Machine-learning estimates for materials that may not exist (not calculations).

[ML-r2SCAN] KCdAs (Ima2), temperature: 300: mean κ_lat at 300 K with no phonon–isotope scattering (r2SCAN phonon BTE) = 1.23 W/(m·K)
[ML-r2SCAN] a-(SiO2)0.649(La2O3)0.196(Y2O3)0.088(Ta2O5)0.068 (remark: a learned potential made the glass): formation energy E_f = -3.30 eV/atom
[ML-HSE06 with spin–orbit coupling] Cd0.75Mg0.25S0.9375Te0.0625/InxAl1−xAs (x = 0.25) heterojunction on GaAs(001) (remark: this method failed a lab check): Ec(second layer) - Ec(first layer) = 0.70 eV
[ML-r2SCAN] Ca3Au4Si (R-3m): shear modulus = 19.4 GPa
[ML-DD-r2SCANH with spin-orbit coupling] GaCrO3 (P-31m): estimated electronic band gap = 5.19 eV
[ML-r2SCAN+rVV10] a-(GeO2)0.532(ZnO)0.312(In2O3)0.156 (remark: a learned potential made the glass): mass per unit volume = 5.38 g/cm³
[ML-r2SCAN+rVV10] two-layer TaTeI slab (remark: this method failed a lab check): separation energy per unit area = 0.292 J/m2
[ML-r2SCAN] NaAg7Ta8O24 (Pm) (remark: without LO-TO splitting): top zone-centre optical mode = 933 cm^-1
[ML-r2SCAN] HfPd2Zn (Pmmn): B0 = 168 GPa
[ML-r2SCAN on a learned potential's paths] Lu2Ti2O7 (P41212), Lu migration by the vacancy mechanism, charge: 3, path: the easiest: activation barrier for hopping = 2.42 eV
[ML-r2SCAN+rVV10] ML h-BN on a Cu3Au(111) electrode: unrelaxed interfacial cleavage energy = 0.41 J/m2
[ML-r2SCAN] a-Al2O3 with a crystalline Pd overlayer (remark: a learned potential made the glass): work of separation with slabs frozen at the interface geometry = 0.98 J/m2
[ML-r2SCAN+rVV10] P41212 MgAs4(100) grown on I-42d CaGeN2(110) (remark: this method failed a lab check): work of separation per unit area = 0.99 J/m2
[ML-r2SCAN+rVV10] Li3RhPd4Mg4In4 (P4/mmm), (001)-oriented surface: γ_surf = 1.20 J/m2
[ML-r2SCAN] Si3Hf2 (R-3m): estimated electronic band gap = 0.00 eV
[ML-r2SCAN+rVV10] Cr(110) on NaTaO3(120) (remark: this method failed a lab check): interface separation energy = 1.66 J/m2
[ML-r2SCAN] CaRhBi3 (Amm2), (010) surface: γ_surf = 0.50 J/m2
[ML-r2SCAN] ordered Hf2Nb3Si2.5Ge0.5Pt (Pmm2): plasma frequency = 2.54 eV
[ML-r2SCAN+rVV10] CsW2ReSe3 (P21/m): estimated electronic band gap = 0.00 eV
[ML-r2SCAN+rVV10] a-Al0.51Si0.31Ca0.18O1.197N0.245 (remark: a learned potential made the glass): Young's modulus of elasticity = 117 GPa
[ML-r2SCAN+rVV10] Sc4MgAgAl2 (R-3m), (01-12)-oriented surface: vacuum work function = 3.50 eV
[ML-r2SCAN] Ba6Sc5Al (Immm): plasma frequency = 1.54 eV
[ML-r2SCAN with HSE06's shift] a-(Sc2O3)0.348(ZrO2)0.485(La2O3)0.167 (remark: a learned potential made the glass; this method failed a lab check): estimated Tauc gap energy ET = 5.26 eV
[ML-r2SCAN+rVV10] ML MoS2 on a Nb(100) electrode: unrelaxed interfacial cleavage energy = 3.17 J/m2
[ML-r2SCAN+rVV10] Ba3Sc2S6 (I4/mmm): estimated electronic band gap = 1.34 eV
[ML-r2SCAN] amorphous Mg83La17 oxynitride with 20% N (remark: a learned potential made the glass): formation energy E_f = -2.37 eV/atom
[ML-r2SCAN with hybrid band edges] amorphous Si0.8Ta0.2O2.1 on monolayer MoS2 (remark: a learned potential made the glass; this method failed a lab check): CBO (barrier for electrons) = 2.20 eV
[ML-HSE06] ordered Mg0.5Zn0.5Se (I-42d), (101)-oriented surface, from the bulk band edges: VBM depth below vacuum = 6.75 eV
[ML-r2SCAN+U] CoAl3O6 (R32), at 300 K: isotopically pure lattice thermal conductivity = 37 W/(m·K)
[ML-r2SCAN] Sn9As6OSe2 (Cm), neutral O monovacancy (VO), μ_O at the O-rich limit: energy of formation = 2.43 eV
[ML-r2SCAN, quasi-harmonic to first order] MnC4H4O4·4H2O (P-1): αV/3 at 300 K (r2SCAN) = 17.7 ×10⁻⁶ K⁻¹
[an ML model of a dielectric-dependent hybrid with spin–orbit coupling] β-(AlxIn1−x)2O3 (x = 0.75)/β-AlxIn1−xGaO3 (x = 0.75) heterojunction on β-In0.25Ga1.75O3(−201) (remark: this method failed a lab check): Ev(first layer) - Ev(second layer) = -0.15 eV